Compound  Symmetry  Functional  Debye temperature from the mean phonon frequency [K]
KNa3Ho2SnF14  Pm  ML-r2SCAN+U  481
lithium zinc orthosilicate  P2_1/c  ML-DFT (r2SCAN)  866
AgPbO(SbO4)  C2/c  ML-DFT (r2SCAN)  598
Sm2PdO4  Pbca  ML-DFT (r2SCAN)  574
NaBaSr4GeSe5  Amm2  ML-DFT (r2SCAN)  221
SrCa7Lu3Zn3Sb4  I-4m2  ML-r2SCAN+rVV10  232
selenium monoxide  P1  ML-r2SCAN+rVV10  564
FrCeS2  R-3m  ML-r2SCAN+rVV10  265
ZnTiSbO6  P-31c  ML-DFT (r2SCAN)  669
K2NaMn(CN)6  P2_1/c  ML-DFT (r2SCAN)  929
BaAg2SnPt2S2O4  P1  ML-r2SCAN+rVV10  477
CoPu2Se5  C2/c  ML-DFT (r2SCAN)  229
MgSrHfZrO6  P2_1  ML-DFT (r2SCAN)  642
U(AsO4)Cl  Cmcm  ML-r2SCAN+U  610
Er3HfAl3Ge2  P-62m  ML-DFT (r2SCAN)  328
MgInO(BO3)  R3m  ML-DFT (r2SCAN)  923